To the reader: each result here is what a machine-learned model estimates the named functional would give, not a calculation or measurement. Some random noise has been added.

According to ML-HSE06, the neutral-pair binding energy for the Cl-on-Te substitution in the first coordination shell of one N atom in place of a host Te atom in zinc-blende CdTe equals 1.7 eV.
The pair binding strength (energy by which the neutral pair lies below its separate neutral constituents) obtained with ML-HSE06 for the first-neighbour pair formed by one Be atom in place of a host Ge atom and substitutional Sn on the Ge site in SiGe (F-43m) is 0.32 eV.
We report the ML-HSE06 neutral-pair binding energy for the nearest-neighbour configuration of a single vanadium atom replacing Zn and Ga occupying one Zn site in wurtzite ZnO as 0.8 eV.
When the Al_Si substitutional defect at the boundary between Si(001) and a film of amorphous Al0.6Nd0.4O1.5 (remark: an idealized interface; a learned potential made the glass) is treated with ML-r2SCAN, the dopant segregation energy is -1.4 eV.
Within the ML-r2SCAN+rVV10 approximation, the separation energy per unit area (after relaxation, impurity kept on the side that minimizes the energy) for the Sr(001)/ZrN(110) (rock salt structure) interface with 11.3 B atoms per square nanometre (remark: this method has passed no lab check, and failed one on pairs that react) takes the value about 2.5 J/m2.
The value we adopt for the ML-r2SCAN bulk-to-interface transfer energy (dopant energy at the best interface site minus that in the semiconductor) of the Cr interstitial placed at the NbSi2-on-SiGe(001) interface (remark: an idealized interface) is -3.5 eV.
The ML-HSE06 defect binding energy (pair and separate parts all uncharged, positive means bound) for the nearest-neighbour pair of an interstitial Na atom and Ru on a host lattice site in Ge is 1.0 eV.
The ML-HSE06 prediction for the trap binding energy (last interstitial only, all species neutral, positive if trapped) of a single Co interstitial trapped by a monovacancy with three C substituted in its first shell in silicon is 2.3 eV.
Checked the ML-r2SCAN energy of segregation (dopant at the optimal interface site minus dopant in the semiconductor) for P on the Ge sublattice at the boundary between Ge(001) and a film of amorphous Ga2O3 (remark: an idealized interface; a learned potential made the glass) and got -1.09 eV.
What does ML-r2SCAN give for the relaxed separation work of TiN(001) on TaN-ended ε-Fe2N-type Ta2N(11-21) with 0.38 ML of F where the two meet (remark: not checked against measurements)? 0.5 J/m2.
Using ML-r2SCAN, we find that the dopant segregation energy for an interface between TiSi2 (C54) and SiGe(110) containing an extra Mn atom between lattice sites (remark: an idealized interface) is about -2.2 eV.
ML-HSE06 | an interstitial Fe atom and an interstitial Ti atom side by side in fluorite CeO2 | neutral complex binding energy | 1.2 eV
The ML-HSE06 value of the pair binding energy (neutral charge states, negative if unbound) for the Hf_i defect with one Te atom in place of a host O atom as its nearest neighbour in HfO2 (Pca21) is 1.0 eV.
The entry for Ag occupying one B site adjacent to substitutional H on the As site in zinc-blende BAs records the ML-HSE06 binding energy (energy released when two neutral defects form a neutral pair) as about 3.1 eV.
The ML-r2SCAN prediction for the segregation energy (minimum dopant energy over interface sites minus its energy within the semiconductor) of the Sc_i defect placed at the SrSi (relaxed from COD 1538529)-on-Si(110) interface (remark: an idealized interface) is -1.3 eV.
With ML-HSE06, the binding energy of the added interstitial for interstitial Nb held at a vacancy with four P on neighbouring lattice sites in Si (Fd-3m) (remark: all defects neutral) is 1.60 eV.
Evaluating the interface segregation energy for an interstitial Au atom at the Na (bcc)/Si(001) interface (remark: an idealized interface) with ML-r2SCAN gives -3.0 eV.
Estimated relaxed interfacial work of separation for the K(110)/rock salt-type TiN(110) boundary decorated with 6.2e14 atoms/cm² of F (remark: not checked against measurements) (ML-r2SCAN): 1.4 J/m².
